Machine-learning estimates for materials that may not exist:

ML-r2SCAN with HSE06 band edges run on Na2S in No. 225, Mg on the Na site (remark: further charges may be stable) finished: donor ionization energy (+/0) = 0.08 eV
ML-r2SCAN+rVV10 run on Bi2InCu3 in No. 63 finished: T_lum (film thickness 10 nm) = 20.0 %